Estimates for ideal, clean interfaces

{"formula": "F-43m GaP(111)B on R-3m Ba2PCl(0001)", "xc": "ML-predicted r2SCAN+rVV10", "work of separation [J/m²]": 0.41}
{"formula": "palladium(111) (Fm-3m)/dititanium oxide (01-11) (P-3m1) junction", "xc": "ML-predicted r2SCAN+rVV10", "work of separation [J/m²]": 4.62}